Values estimated by a neural network for known or invented materials (not simulated directly):

| formula | theory | remark | result |
|---|---|---|---|
| melt-quenched amorphous Si–Se (29 at.% Si and 71 at.% Se) | ML-HSE06 hybrid DFT | a learned potential made the glass | estimated gap without tail states 2.92 eV |
| melt-quenched amorphous Ge–As–Te–S (53 at.% Ge, 5 at.% As, 34 at.% Te and 8 at.% S) | ML-HSE06 hybrid DFT | a learned potential made the glass | estimated gap without tail states 1.33 eV |
| amorphous As36Sb64 | ML-HSE06 hybrid DFT | a learned potential made the glass | estimated gap without tail states 1.26 eV |
| melt-quenched amorphous LaYSiOx (La:Y:Si = 58:23:19) | ML-HSE06 hybrid DFT | a learned potential made the glass | estimated gap with tail states 5.13 eV |
| melt-quenched amorphous SiAlBiOx (Si:Al:Bi = 48:45:7) | ML-HSE06 hybrid DFT | a learned potential made the glass | estimated gap with tail states 5.01 eV |
| melt-quenched amorphous MgSrSiOx (Mg:Sr:Si = 44:36:20) | ML-HSE06 hybrid DFT | a learned potential made the glass | estimated gap with tail states 4.71 eV |
| melt-quenched amorphous As–Te–Se (9 at.% As, 81 at.% Te and 10 at.% Se) | ML-r²SCAN+D3 | a learned potential made the glass | estimated gap without tail states 0.89 eV |
| melt-quenched amorphous Ge–Sb–Te–Se (25 at.% Ge, 34 at.% Sb, 17 at.% Te and 24 at.% Se) | ML-r²SCAN+D3 | a learned potential made the glass | estimated gap without tail states 1.06 eV |
| melt-quenched amorphous SiSrMgOx (Si:Sr:Mg = 47:28:25) | ML-HSE06 hybrid DFT | a learned potential made the glass | estimated gap with tail states 5.35 eV |
| melt-quenched amorphous In–Si–S (21 at.% In, 22 at.% Si and 57 at.% S) | ML-r²SCAN+D3 | a learned potential made the glass | estimated gap without tail states 2.26 eV |
| amorphous Al49Mg26S20Y5 oxide | ML-HSE06 hybrid DFT | a learned potential made the glass | estimated gap with tail states 5.37 eV |
| melt-quenched amorphous As–Sb–Se–S (20 at.% As, 13 at.% Sb, 58 at.% Se and 9 at.% S) | ML-HSE06 hybrid DFT | a learned potential made the glass | estimated gap without tail states 1.95 eV |